ML-r2SCAN+rVV10 with HSE06 band edges gives P-6m2 TaN(11-20) on P2/c YTaO4(001) (remark: this method failed a lab check) an electron barrier of 1.38 eV. ML-r²SCAN predicts that Ba2NiIrZn6 [R-3m] has a shear modulus of 23.6 GPa. ML-r²SCAN gives ScIrIn5 [P4/mmm] a shear modulus of 33.8 GPa. an ML model of a dielectric-dependent hybrid + spin-orbit coupling gives the Ca0.5Sr0.5TiO3/NaSbO3 heterojunction, coherently strained to (001)-oriented AgTaO3 (remark: this method failed a lab check) a hole barrier from the first layer into the second of 0.99 eV. ML-r2SCAN with HSE06 band edges gives the point defect La(Cu) in LaCuOSe [P4/nmm] (remark: further charges may be stable) a transition level above valence band (+1/0) of 1.72 eV. ML-r²SCAN gives KLa2CuSe4 [Cmcm] an electronic permittivity by r2SCAN of 6.30. ML-r²SCAN predicts that AlFe12H3Pd3 [P2/m] has a shear modulus of 57 GPa. ML-r²SCAN gives Ti2CrCoRh2In2 [P-4m2] a predicted band gap of 0.00 eV. ML-r2SCAN with HSE06 band edges gives C on P's site in Cu4SiP8 [I41/a] (remark: further charges may be stable) a transition level above valence band (0/-1) of 0.12 eV. ML-r2SCAN+U on a learned potential's paths gives migration of the Ba vacancy in BaV4Se6S3 [Cmcm] (ion charge: 2, path: the easiest) a migration barrier of 1.41 eV. ML-r2SCAN+U gives Sr8Mg3SnMo4O24 [C2/m] an electron effective mass of 1.98 electron masses. ML-r²SCAN gives the point defect V(O)⁰ in Ti4SnO2 [C2/m] (oxygen chemical potential at its upper limit) a formation energy of 5.50 eV. ML-r2SCAN+rVV10 predicts that the Ca3Te2Se(10-10) surface [P63/mmc] has a surface energy of 0.67 J/m². ML-r²SCAN predicts that the ScAg4/Si(110) metal-semiconductor junction, with P segregation has an interface energy of 0.43 J/m². ML-r2SCAN+U predicts that Ba2Ca4Zr2TiRe3O18 [C2/c] has a hole mass of 2.81 m_e. ML-r2SCAN+rVV10 predicts that Ra(OH)Mn·2H2O [P4/nmm] has an electron effective mass of 0.68 electron masses. ML-r2SCAN+rVV10 gives AuSeO3 [C2/m] a hole mass of 1.38 m_e. ML-HSE06 + spin-orbit coupling predicts that the Ga0.25In0.75P/In0.5Al0.3125Ga0.1875As0.8125P0.1875 heterojunction, coherently strained to (110)-oriented InP (remark: this method failed a lab check) has an electron barrier from the first layer into the second of 0.10 eV. ML-HSE06 gives Sc2Zr2O7 [C2/c] an electronic permittivity of 3.58. ML-r2SCAN, from the Fermi surface gives TaP [P63/mmc] a mean plasma frequency of 3.84 eV. ML-r²SCAN predicts that AuCd2S2At [P3m1] has a bulk modulus of 45.3 GPa. ML-HSE06 gives Rb2BaSO14 [R32] a static dielectric constant of 6.18. ML-r2SCAN with hybrid band edges predicts that the a-Ti0.9Y0.1O1.95/4H-SiC heterojunction (remark: a learned potential made the glass; this method failed a lab check) has an electron barrier of -0.43 eV. ML-HSE06 gives NpOBr4 [I4/m] a predicted band gap of 1.58 eV. ML-HSE06 + spin-orbit coupling predicts that Si0.09375Ge0.90625/Si on Zn0.75Cd0.25Se(001) (remark: this method failed a lab check) has an electron barrier from the first layer into the second of -0.57 eV. ML-r2SCAN+rVV10 gives BiTc2F12 [P-1] a bulk modulus of 27.3 GPa. ML-r²SCAN predicts that Sc5RbAs2 [I4/mcm] has a bulk modulus of 49.3 GPa. ML-r2SCAN+rVV10 predicts that the Li–Cs antisite pair in ordered Cs0.5Li0.5LaS2 [Cmcm] (charge: 0) has an energy to exchange two nearby atoms of 2.07 eV. ML-r2SCAN+rVV10 gives anti-Ruddlesden–Popper Ca4Bi2O(001) covered by orthorhombic SrZnO2(101) (remark: this method failed a lab check) a work of separation of 1.13 J/m². ML-r²SCAN gives a-B0.67Si0.19Al0.14O1.063N0.354 (remark: a learned potential made the glass) a static dielectric constant of 4.51. ML-r2SCAN with HSE06 band edges gives the MgPd/AlN(10-10) metal-semiconductor junction (remark: this method failed a lab check) an electron barrier of 2.86 eV. ML-r2SCAN on a learned potential's paths predicts that Bi migration by the vacancy mechanism in RbBi(CO3)2 [P21] (charge: 3, path: the easiest) has a migration barrier of 1.67 eV.